Task: estimate the ML-HSE06 result for Zn2Sn3O8 in P63mc.
Answer: electronic permittivity 3.75

Task: estimate the ML-r²SCAN result for LaV$_3$In$_6$Fe$_2$O$_{12}$ in I4/mmm.
Answer: formation energy -1.86 eV per atom

Task: estimate the ML-r2SCAN+rVV10 with HSE06 band edges result for a titanium dioxide (110) [P4$_2$/mnm]/tungsten trioxide (001) [P4/nmm] stack.
Answer: valence offset (film less substrate) 0.55 eV

Q: What does ML-r2SCAN+rVV10 give for Ga$_2$S$_5$ in C2/m?
A: The formation energy is -0.46 eV per atom.

Q: What does ML-r²SCAN give for BeB$_{12}$C$_2$ in R-3m?
A: The electron effective mass is 0.55 electron masses.

Task: estimate the ML-r²SCAN result for largely disordered Zr3Zn on amorphous Al2O3 (remark: a learned potential made the glass).
Answer: unrelaxed work of separation 3.62 J/m²

Task: estimate the ML-r2SCAN+rVV10 result for molybdenum(110)/beryllium aluminate (101) (olivine structure) (remark: this method failed a lab check).
Answer: work of separation 1.83 J/m²

Task: estimate the ML-r2SCAN0 result for Cs$_3$Eu$_2$YZr$_6$O$_{18}$ in P4/mbm.
Answer: electronic permittivity 3.72

Q: What does an ML model of a dielectric-dependent hybrid + SOC give for BaHf0.5Ge0.5O3/NaTa0.5Sb0.5O3 on BaHf0.25Ti0.75O3(001) (remark: this method failed a lab check)?
A: The hole barrier from the first layer into the second is 0.11 eV.

Task: estimate the ML-r²SCAN result for MgSn$_4$(PO$_4$)$_6$ in R-3 (at T = 300 K).
Answer: isotopically pure lattice thermal conductivity 2.26 W/(m K)

Task: estimate the ML-r2SCAN+U and HSE06 result for PbMoO$_4$ in Cmcm.
Answer: electronic permittivity 4.04

Task: estimate the ML-r²SCAN result for a neutral vanadium vacancy ($\mathrm{Vac_{V}}$) in AgVTeO$_5$ in P2$_1$/c (V-rich).
Answer: formation energy 11.03 eV